Within ML-r2SCAN, W<sub>3</sub>C<sub>4</sub> (I4mm, tetragonal) is found to have a density of 13.8 g/cm³.